Properties predicted by machine learning:

Calculations on Ba0.5Pb0.5Zr0.5Sn0.5O3/PbTiO3 on Sr0.5Pb0.5SnO3(001) with an ML model of a dielectric-dependent hybrid + spin-orbit coupling (remark: this method failed a lab check) yield a CBM of PbTiO3 relative to Ba0.5Pb0.5Zr0.5Sn0.5O3 of -1.43 eV.